A fitted model's guesses:

When Pb₂CuO₅ [Pnma] is calculated with ML-DFT-r2SCAN, the bulk modulus is 121 GPa.
When RbBa₂PaO₅ [Immm] is calculated with ML-DFT-HSE06, the estimated band gap is 4.53 eV.
When Fm-3m LaN(100) on F-43m BN(100) is calculated with ML-r2SCAN+rVV10 (remark: this method failed a lab check), the work of separation is 2.51 J/m².
We ran ML-r2SCAN+rVV10 on the monolayer PdS₂/Cu(111) interface and found that its unrelaxed work of separation is 1.29 J/m².
When Rb2Ag2PdBr6 [C2/m] is calculated with ML-DFT-HSE06, the estimated band gap is 2.32 eV.
We ran ML-DFT-r2SCAN on the Sc–Sb antisite pair in Sc₄Sb₃S [Cmmm] (charge: 0) and found that its energy to exchange two nearby atoms is 5.31 eV.
When Ba₃AsBrCl₂ [Pm-3] is calculated with ML-DFT-HSE06, the estimated band gap is 2.07 eV.
We ran ML-DFT-r2SCAN on MgTaTeO₆ [Cmcm] and found that its shear modulus is 79 GPa.
We ran ML-r2SCAN, quasi-harmonic to first order on Ta6Ti4Be6Zn3Si2O36 [P1] and found that its mean linear thermal expansion at 300 K by r2SCAN is 4.9 10⁻⁶/K.
We ran ML-DFT-r2SCAN on InB₃Pd₁₁Au₄ [P4/mmm] and found that its plasma frequency is 4.26 eV.
We ran ML-DFT-r2SCAN on a (110)-oriented surface of magnesium tetraborate (MgB₄O₇) [Cmcm] (from the bulk band edges) and found that its ionization energy is 7.28 eV.
When ZnSnAs₂(110) on top of Ca₅P₃O₁₂F(11-20) is calculated with ML-r2SCAN+rVV10 with HSE06 band edges, the valence offset (film less substrate) is 3.44 eV.
When calcium pyroborate (Ca₂B₂O₅) [Pbcm] (temperature: 300) is calculated with ML-r2SCAN+D4, the mean lattice thermal conductivity with one isotope of each element at 300 K by the Boltzmann equation in r2SCAN is 4.1 W/(m K).
When the InAs/In₀.₈₁₂₅Ga₀.₁₈₇₅As₀.₆₈₇₅P₀.₃₁₂₅ heterojunction on In₀.₈₇₅Al₀.₁₂₅As(001) is calculated with ML-HSE06+SOC (remark: this method failed a lab check), the hole barrier from the first layer into the second is 0.08 eV.
We ran ML-DFT-r2SCAN on the Pd–Po antisite pair in PdPo₇O₁₆ [C2] (charge: 0) and found that its energy to exchange two nearby atoms is 1.51 eV.
When Sc₂Bi₄O₉ [P-3c1] is calculated with ML-DFT-r2SCAN, the static dielectric constant is 40.2.
We ran ML-DFT-r2SCAN on the (011) surface of Mn3Ag7PdO12 [Immm] and found that its work function is 5.45 eV.
When an interstitial As atom in silicon (Si) [Cmcm] (in the growth that favours it most) is calculated with ML-r2SCAN with HSE06 band edges (remark: further charges may be stable), the formation energy with Fermi level in mid gap is 3.10 eV.
We ran ML-r2SCAN+rVV10 with HSE06 band edges on Pa-3 MgSe2(100) on Cmc21 Ag2GeS3(100) and found that its valence offset (film less substrate) is 0.18 eV.
We ran ML-r2SCAN+rVV10 on P-3m1 BaMg2P2(10-11) on Fm-3m TiN(100) (remark: this method failed a lab check) and found that its work of separation is 0.81 J/m².
When Na₂MgZr₂Te₆ [C2/m] is calculated with ML-r2SCAN+rVV10, the bulk modulus is 29.8 GPa.
We ran ML-DFT-r2SCAN on a single magnesium impurity atom in ruthenium (Ru) [P6₃/mmc] and found that its heat of solution from its element is 0.97 eV.
When Hf₃Si₃AsN₇ [P31c] is calculated with ML-DFT-HSE06, the estimated band gap is 1.41 eV.
When Al on Si's site in Tb3CuSiSe7 [P63] is calculated with ML-r2SCAN with HSE06 band edges (remark: further charges may be stable; 4f levels left out), the transition level above valence band (0/-1) is 0.12 eV.